These notes report only estimates from a machine-learned model of what the named methods would give, not calculations or measurements. Some random noise has been added.

The ML-r2SCAN+rVV10 value of the impurity-modified work of separation for B-type pentoxide-type Ta2O5(100) covered first with 1.1e15 Mg atoms per square centimetre and then with Ta(110) (remark: this method failed a lab check: a work of adhesion's change between two substrates) is 2.38 J/m2.
Evaluating the binding energy (energy released when two neutral defects form a neutral pair) for substitutional Fe on the Si site with the Re_Si substitutional defect as its nearest neighbour in zircon, ZrSiO4 with ML-HSE06 gives 0.9 eV.
ML-r2SCAN | an interface between Ni2B and Ge(111) containing the As-on-Ge substitution (remark: an idealized interface) | interface segregation energy (referenced to the dopant inside the semiconductor, negative if the best interface site attracts it) | -0.96 eV
The ML-r2SCAN segregation energy (minimum dopant energy over interface sites minus its energy within the semiconductor) for CoSi on Si(110) with one Bi atom in place of a host Si atom at the interface (remark: an idealized interface) is -1.02 eV.
For the segregation energy (final minus initial energy as the dopant leaves the semiconductor interior for the best interface site) for a substitutional As atom at the interface of Si(111) with an overlayer of Pd (remark: an idealized interface), the ML-r2SCAN value is -0.6 eV.
When the Yb3Ge5/SiGe(001) interface with Zr at an interstitial site (remark: an idealized interface) is treated with ML-r2SCAN, the interface segregation energy (referenced to the dopant inside the semiconductor, negative if the best interface site attracts it) is -1.81 eV.
The ML-r2SCAN+rVV10 number for the relaxed separation work (lower of the values for leaving the impurity on the film or on the substrate) of Co(0001) deposited over 5.3 atoms/nm² of B on SrO-ended cubic perovskite-type SrTiO3(001) (remark: this method failed a lab check: a work of adhesion's change between two substrates) is 2.7 J/m2.
